| Formula | Theory | Minimum interfacial distance [angstrom] |
|---|---|---|
| Ca<sub>3</sub>WO<sub>6</sub> (001)/InGaP<sub>2</sub> (100) [zincblende (110)] interface | ML-r²SCAN+rVV10 | 1.9 |
| Ge<sub>2</sub>ON<sub>2</sub> (110)/PdTe (10-10) interface | ML-r²SCAN+rVV10 | 2.0 |
| Ag<sub>2</sub>BaSnS<sub>4</sub> (001)/ZnGeP<sub>2</sub> (110) interface | ML-r²SCAN+rVV10 | 2.2 |
| LiF (100)/Tl (10-11) interface | ML-r²SCAN+rVV10 | 3.0 |
| trigonal La<sub>2</sub>O<sub>3</sub> (0001)/BiTaO<sub>4</sub> (010) interface | ML-r²SCAN+rVV10 | 2.3 |
| P63/mcm Zr5Si3(0001) on R-3c AlF3(0001) | ML-r²SCAN+rVV10 | 2.1 |
| SrTe (100)/PtCoO<sub>2</sub> (0001) interface | ML-r²SCAN+rVV10 | 2.6 |
| GaP (110)/cubic GaN (111)A interface, coincidence cell 2 | ML-r²SCAN+rVV10 | 1.8 |
| Zr (10-11)/BiPO<sub>4</sub> (10-10) interface | ML-r²SCAN+rVV10 | 2.1 |
| Nb<sub>4</sub>AlC<sub>3</sub> (0001)/Sb (01-15) interface, coincidence cell 2 | ML-r²SCAN+rVV10 | 2.8 |
| F-43m GaSb(110) on Pnma YScO3(100) | ML-r²SCAN+rVV10 | 1.9 |
| P-3m1 CaMg2As2(10-11) on Fm-3m BaF2(111) | ML-r²SCAN+rVV10 | 2.0 |